Estimated by a model fitted to DFT

When Sn substituting for Hf and interstitial Fe on neighbouring sites in monoclinic HfO2 is calculated with ML-predicted HSE06 (remark: shallow levels aren't counted), the 0/-2 level, VBM-referenced is 4.46 eV.
When a complex of vanadium in an interstitial position and Zr at the Al position in corundum (aluminum(III) oxide) is calculated with ML-predicted hybrid DFT (HSE06) (remark: shallow levels aren't counted), the transition level above valence band (+2/+1) is 5.07 eV.